Estimates, from a fitted model

For each compound: ML-estimated band gap [eV]; ML-estimated volume per atom [Å³]; ML-estimated highest phonon frequency [cm^-1]; ML-estimated Debye temperature [K]; ML-estimated enthalpy of formation from the elements [eV atom⁻¹]
NdRb$_{3}$As$_{2}$S$_{8}$ = 2.30, 29.1, 464, 180, -1.08
Cs2La2WSe6 = 1.20, 32.9, 258, 150, -1.57
AlCdAsSe = 2.06, 24.9, 360, 260, -0.67
PrRbP$_{2}$S$_{6}$ = 3.11, 24.6, 583, 220, -1.20
Ca$_{2}$Co$_{3}$Te$_{2}$PdO$_{12}$ = 1.90, 11.85, 745, 440, -1.73
CuCr$_{3}$VO$_{8}$ = 1.72, 10.76, 822, 520, -2.13
NaSr$_{2}$B$_{5}$PbO$_{12}$ = 3.31, 11.99, 1438, 380, -2.60
TiYKO$_{4}$ = 3.97, 13.67, 775, 490, -3.31
Zn$_{0.02}$Hg$_{0.98}$S = 1.43, 24.2, 324, 150, -0.27
Cd$_{0.97}$Mg$_{0.03}$CO$_{3}$ = 4.85, 11.35, 1410, 400, -1.58
BiSeCl$_{0.06}$Br$_{0.94}$ = 1.52, 28.9, 205, 140, -0.53
Cs$_{2}$SnBr$_{5.32}$Cl$_{0.68}$ = 3.01, 35.3, 245, 120, -1.52
Tl$_{5.4}$Cs$_{0.6}$SeBr$_{4}$ = 2.10, 34.3, 140, 100, -0.86
La$_{2}$CaO$_{4}$ = 5.19, 15.76, 574, 390, -3.57
SrRbN$_{3}$O$_{6}$ = 3.25, 14.79, 1476, 250, -1.12
Na$_{1.2}$Y$_{0.06}$Nb$_{0.94}$Cl$_{6}$ = 2.82, 26.8, 371, 180, -1.65
Co$_{0.3}$Sr$_{0.7}$SiN$_{2}$ = 2.72, 12.93, 1036, 550, -1.29
Pccn AlSrBO$_{4}$ = 6.51, 13.18, 1304, 480, -3.25
Sn$_{3}$LiK$_{3}$Se$_{8}$ = 2.12, 29.8, 320, 160, -0.88
Ni0.96Cu0.04O = 3.45, 9.08, 450, 580, -1.24
RbLuZnO3 = 4.25, 15.23, 640, 330, -2.63
AlBa$_{0.92}$CsHg$_{0.08}$Se$_{3}$ = 3.10, 34.0, 374, 150, -1.66
CsCuAs$_{2}$Se$_{8}$ = 1.40, 28.4, 306, 160, -0.28
AsOsSe = 0.99, 17.49, 343, 390, -0.36